Estimates, from a fitted model

Each compound, then its ML-estimated fusion temperature [K]
Al2Sr2Ag2GeS8: 1300
copper(II) iodide: 650
Co3Ge: 1400
gallane: 230
Dy4Ni13B4 (Cmmm): 1600
Rb4LaBr7: 940
tantalum pentaiodide: 660
Cr3.58Pt0.42: 1900
Rb2LaBr5: 910
S0.75Se0.25 (P3_121): 400
Ge0.21Sn0.79Bi2Te4: 840
Ga5Y2: 1400
Cs3LaF6: 1200
selenium tetrafluoride: 250
Ni0.186Fe0.744S: 1300
Cd2BiTaO6: 1500
Cs3TbSn2I4Cl6: 850
Li2Cd0.8Zn0.2SnS4: 1200
Pb3CI7: 640
ZrRu2Sn: 2200
K0.6Cs0.4Cl: 940
europium(II) bromide (Pnma): 1000
terbium sesquibromide: 1300
Rb3Ru2Cl9: 710